Surrogate-model predictions

ML-estimated r²SCAN+rVV10 predicts that ThSe2 (101) grown on GaSb (110) has a work of separation (WoS) of 0.53 J/m^2. ML-estimated r²SCAN+rVV10 predicts that Pm-3m RuAl(110) on Fm-3m Pt(110) has a work of separation (WoS) of 4.3 J/m^2. ML-estimated r²SCAN+rVV10 gives Ti9Se2 (100) grown on NiGe (001) a work of separation (WoS) of 4.02 J/m^2. ML-estimated r²SCAN+rVV10 predicts that Bi2Ru2O7 (110) grown on Cr2AlC (0001) has a work of separation (WoS) of 3.8 J/m^2. ML-estimated r²SCAN+rVV10 gives HfN (100) grown on tetragonal ZrO2 (001) (remark: this method failed a lab check: work of separation) a work of separation (WoS) of 2.04 J/m^2. ML-estimated r²SCAN+rVV10 predicts that Rb2S3 (010) grown on MgGeN2 (010) has a work of separation (WoS) of 1.04 J/m^2. ML-estimated r²SCAN+rVV10 predicts that MoP (10-10) grown on WB (001) has a work of separation (WoS) of 2.91 J/m^2. ML-estimated r²SCAN+rVV10 gives P-6m2 LiPd(0001) on R-3m Ca2AsI(10-14) (remark: this method failed a lab check: work of separation) a work of separation (WoS) of 1.29 J/m^2. ML-estimated r²SCAN+rVV10 gives In (001) grown on Cu3VS4 (110) (remark: this method failed a lab check: work of separation) a work of separation (WoS) of 0.93 J/m^2. ML-estimated r²SCAN+rVV10 gives Ti4O5 (001) grown on Pt2Ge (10-11) a work of separation (WoS) of 2.55 J/m^2. ML-estimated r²SCAN+rVV10 predicts that P4132 Ta3Al2C(110) on Fm-3m Co2MnGe(110) has a work of separation (WoS) of 4.06 J/m^2. ML-estimated r²SCAN+rVV10 predicts that Nb3B4 (001) grown on P (010) (remark: this method failed a lab check: work of separation) has a work of separation (WoS) of 2.55 J/m^2. ML-estimated r²SCAN+rVV10 gives HfGe2 (021) grown on TlCl (110) (remark: this method failed a lab check: work of separation) a work of separation (WoS) of 0.51 J/m^2. ML-estimated r²SCAN+rVV10 predicts that I-42m V3S(110) on Pnnm In4Te3(010) (remark: this method failed a lab check: work of separation) has a work of separation (WoS) of 0.9 J/m^2. ML-estimated r²SCAN+rVV10 gives SrNb4O6 (001) grown on LaTe (100) a work of separation (WoS) of 1.01 J/m^2. ML-estimated r²SCAN+rVV10 gives HfRu (111) grown on CoAl (110) a work of separation (WoS) of 4.26 J/m^2. ML-estimated r²SCAN+rVV10 predicts that Sr-terminated orthorhombic perovskite-structured SrHfO3 (010) with a CuPd (110) overlayer (remark: this method failed a lab check: a work of adhesion's change between two substrates) has an interfacial cleavage energy of 1.14 J/m^2. ML-estimated r²SCAN+rVV10 gives RhTe (10-11) grown on KDyS2 (0001) (remark: this method failed a lab check: work of separation) a work of separation (WoS) of 0.41 J/m^2. ML-estimated r²SCAN+rVV10 predicts that SrN6 (011) grown on KI (110) has a work of separation (WoS) of 0.24 J/m^2. ML-estimated r²SCAN+rVV10 predicts that P63/mmc PtSb(10-10) on P4/mmm CuAu(001) has a work of separation (WoS) of 2.26 J/m^2. ML-estimated r²SCAN+rVV10 predicts that Ti4O5 (101) grown on Zr (0001) has a work of separation (WoS) of 3.29 J/m^2. ML-estimated r²SCAN+rVV10 gives Zr3O (0001) grown on HfIr3 (110) a work of separation (WoS) of 6.29 J/m^2. ML-estimated r²SCAN+rVV10 predicts that Pm-3m ErMg(100) on C2/m Ni3Sn4(001) has a work of separation (WoS) of 2.78 J/m^2. ML-estimated r²SCAN+rVV10 gives ZrSi (010) grown on KYS2 (10-11) (remark: this method failed a lab check: work of separation) a work of separation (WoS) of 0.56 J/m^2. ML-estimated r²SCAN+rVV10 predicts that Ca4Bi2O (001) grown on AgScSe2 (10-10) has a work of separation (WoS) of 0.54 J/m^2. ML-estimated r²SCAN+rVV10 predicts that FeB-structured TiB (210) with a Be (0001) overlayer (remark: this method has passed no lab check, and failed one on pairs that react) has an interfacial cleavage energy of 3.58 J/m^2. ML-estimated r²SCAN+rVV10 gives Ti2O3 (0001) grown on YH2 (111) a work of separation (WoS) of 1.34 J/m^2. ML-estimated r²SCAN+rVV10 gives BaO2 (110) grown on Sc4C3 (110) a work of separation (WoS) of 2.01 J/m^2. ML-estimated r²SCAN+rVV10 gives P-62m TaN(10-10) on R32 Ni3Se2(11-20) a work of separation (WoS) of 3.86 J/m^2. ML-estimated r²SCAN+rVV10 predicts that Ti2AlN (0001) grown on NaO (0001) (remark: this method failed a lab check: work of separation) has a work of separation (WoS) of 2.95 J/m^2. ML-estimated r²SCAN+rVV10 gives Pm-3m Pd3Sn(110) on P42/nmc Nb4O5(100) a work of separation (WoS) of 3.31 J/m^2. ML-estimated r²SCAN+rVV10 gives YScO3 (110) grown on LaRhO3 (110) a work of separation (WoS) of 2.05 J/m^2.